Values estimated by a neural network for known or invented materials (not simulated directly).

At the ML-r2SCAN meta-GGA level, tetragonal Ag2InSnS4 [#82] shows an ωp,min of 1.01 eV.